* amorphous SiO2/HfO2 stack with an oxide layer whose cations are 50% radium and 50% scandium: ML-r2SCAN (remark: a learned potential made the glass; this method failed a lab check; the HfO2 is largely crystalline) threshold shift -0.701 V
* VNi2TeSe (Pnma): ML-r2SCAN+rVV10 shear modulus 30.4 GPa
* NbAu2 on CdS(000-1): ML-r2SCAN interface energy 0.75 J/m²
* WRe2C (P-6m2): ML-r2SCAN mean linear thermal expansion at 300 K 4.7 ppm/K